Values estimated by a neural network for materials that may not exist:

With ML-r2SCAN meta-GGA, we obtain for NaAlZnF₆ [P3, #143] an atomisation energy per atom of 4.54 eV atom⁻¹. Calculations on BaCo₃O₆ [Cmcm, #63] with ML-r2SCAN+rVV10 yield an atomisation energy per atom of 5.19 eV atom⁻¹. With ML-r2SCAN meta-GGA, we obtain for Zr₄C₃Sb [P6₃/mmc, #194] an atomisation energy per atom of 7.00 eV atom⁻¹. Calculations on AlIrH [Fdd2, #43] with ML-r2SCAN meta-GGA yield an atomisation energy per atom of 4.74 eV atom⁻¹. With ML-r2SCAN meta-GGA, we obtain for Y₂Cu₃Si [P2₁/m, #11] an atomisation energy per atom of 4.54 eV atom⁻¹. Calculations on K₃Al₁₂O₄N₁₀ [I4̄m2, #119] with ML-r2SCAN+rVV10 yield an atomisation energy per atom of 5.57 eV atom⁻¹. With ML-r2SCAN meta-GGA, we obtain for Nb₃ZnAl₃ [Cmcm, #63] an atomisation energy per atom of 4.87 eV atom⁻¹. Calculations on ScMo₂Ga₂ [P4/mbm, #127] with ML-r2SCAN meta-GGA yield an atomisation energy per atom of 4.49 eV atom⁻¹. With ML-r2SCAN meta-GGA, we obtain for Dy₆WIn [I4/mmm, #139] an atomisation energy per atom of 4.52 eV atom⁻¹. With ML-r2SCAN+rVV10, we obtain for TeWO₄ [Pna2₁, #33] an atomisation energy per atom of 5.49 eV atom⁻¹. Calculations on Ge4Mg5Ni2 [P2/m] with ML-r2SCAN meta-GGA yield an atomisation energy per atom of 3.21 eV atom⁻¹. With ML-r2SCAN+rVV10, we obtain for Ac₆BiS₄ [Cmcm, #63] an atomisation energy per atom of 5.40 eV atom⁻¹. With ML-r2SCAN meta-GGA, we obtain for Sc3Ni16GeBi4 [Fm-3m] an atomisation energy per atom of 4.34 eV atom⁻¹. Calculations on Th₂ZrO₆ [Pbcn, #60] with ML-r2SCAN meta-GGA yield an atomisation energy per atom of 7.76 eV atom⁻¹. Calculations on In₃Ge₂Te₄S₂ [F4̄3m, #216] with ML-r2SCAN+rVV10 yield an atomisation energy per atom of 3.21 eV atom⁻¹. With ML-r2SCAN meta-GGA, we obtain for Fe3Ge9As2W4N8 [P-6m2] an atomisation energy per atom of 5.05 eV atom⁻¹. Calculations on FeSb3O6(PO4)2 [R-3m] with ML-r2SCAN+rVV10 yield an atomisation energy per atom of 4.89 eV atom⁻¹. With ML-r2SCAN meta-GGA, we obtain for NbCo₂Sn₂ [I4/mmm, #139] an atomisation energy per atom of 4.39 eV atom⁻¹. With ML-r2SCAN+rVV10, we obtain for Ca₃Mg₂ZrSb₅ [P4̄2₁m, #113] an atomisation energy per atom of 3.60 eV atom⁻¹. With ML-r2SCAN meta-GGA, we obtain for Cu₂Ir₃ [C2/m, #12] an atomisation energy per atom of 5.75 eV atom⁻¹. Calculations on Zn₂Si₃ [P3̄m1, #164] with ML-r2SCAN meta-GGA yield an atomisation energy per atom of 3.18 eV atom⁻¹. With ML-r2SCAN meta-GGA, we obtain for W7Tc5Zn2Si22 [Cmmm] an atomisation energy per atom of 5.66 eV atom⁻¹. Calculations on KIBr [P1, #1] with ML-r2SCAN+rVV10 yield an atomisation energy per atom of 2.52 eV atom⁻¹. Calculations on LaZr₁₀Ni₂Ge₂Rh₆ [Fddd, #70] with ML-r2SCAN meta-GGA yield an atomisation energy per atom of 5.99 eV atom⁻¹.